Estimates, from a fitted model

For each compound: ML-estimated C33 [GPa]; ML-estimated thermal conductivity κ [W/mK]; ML-estimated volume per atom [Å³ per atom]; ML-estimated enthalpy of formation from the elements [eV/atom]; ML-estimated melting temperature T_m [K]
Si2Pt | 230, 30.1, 15.51, -0.44, 1438
ScGa4 | 140, 34.8, 17.66, -0.43, 940
LiRbSeO4 | 51, 1.38, 16.65, -1.66, 906
Cs3BrF6 | 31, 0.50, 23.0, -2.18, 647
ZnTe2 | 73, 1.52, 27.6, -0.34, 984
Cs3FeF5 | 40, 0.89, 22.2, -2.81, 902
Mn0.98Mg0.002Ba0.008Ca0.01CO3 | 130, 3.80, 10.43, -1.87, 1315
Ti0.97Nb0.03 | 180, 17.9, 17.63, -0.02, 1797
LiY3O5 | 220, 2.95, 13.13, -3.58, 2181
Lu0.2Sc0.8 | 100, 12.9, 25.7, -0.13, 1650
Lu0.1Sm1.9CoO4.13 | 230, 2.37, 13.02, -3.05, 2061
PrB2 | 280, 28.2, 13.35, -0.56, 2162
NaYb6BrO12 | 190, 2.10, 13.65, -3.02, 1907
Rh0.03Mn0.97As | 120, 7.2, 17.02, -0.31, 1202
SrGdSe3 | 90, 1.12, 27.4, -2.00, 1624
Ti0.96Mn0.04O2 | 380, 6.9, 10.70, -3.22, 1996
LaHf6N9 | 380, 4.04, 12.77, -1.83, 2624
CsO3 | 35, 0.85, 21.4, -0.68, 573
Ba0.0284Sr0.0006Ti0.029Al0.942N | 340, 16.6, 10.81, -1.60, 2425
KLiSeO4 [P63, no. 173] | 57, 1.61, 15.47, -1.66, 911
Ti3GeC4Se2 | 140, 14.3, 13.73, -0.67, 1739
Zn2Rh | 200, 47.8, 14.48, -0.40, 1268
MnReS3 [R-3c, no. 167] | 160, 3.70, 17.87, -0.72, 1409
Rb3Dy2Ni3Cl15 | 41, 1.05, 26.4, -1.90, 946
Ni0.99Fe0.01O2H2 | 65, 7.3, 7.73, -1.14, 988
HoVS4 | 110, 2.29, 21.7, -1.41, 1489
LaSi1.95Ge0.05 [I41/amd, no. 141] | 160, 24.3, 21.3, -0.67, 1778
SiO1.94Br0.06 | 100, 4.46, 13.63, -3.12, 1458
CaLa2S2Br4 | 60, 0.83, 28.4, -2.41, 1265
LiN6 | 32, 3.00, 11.77, 0.29, 399